Rough figures, taken from calculations and perturbed at random

Calculations on the interstitial N atom, q = +3 in Al2O3 (space group R-3c) (corundum) with approximate r2SCAN (remark: r2SCAN's barrier changed by +0.36 eV from the smaller supercell to the larger, so it may not be converged in the cell's size) yield an energy barrier for diffusion (excluding formation) (in all three dimensions) of 3.57 eV.